Estimates, from a fitted model

Columns: ML-estimated bulk modulus [GPa]; ML-estimated heat of formation [eV/atom]; ML-estimated shear modulus μ [GPa]; ML-estimated melting point T_m [kelvins]
KAlGe2O6 is 80 -2.4 49.9 1494
Zr2In0.98S0.02C is 130 -0.8 84 2230
ordered MgHf0.5Ti0.5N2 (space group P2/m) is 190 -1.6 144 2312
Sr2Co5P5 is 80 -0.8 51 1506
ZrSi3Te2Pd3Se12 is 30 -0.55 14.6 1037
Ni2Zr3Si is 140 -0.74 66 1759
RbCaF2.4H0.6 is 44 -3.1 26.5 1239
Mn0.16Sb0.84O2 is 100 -1.6 62 1366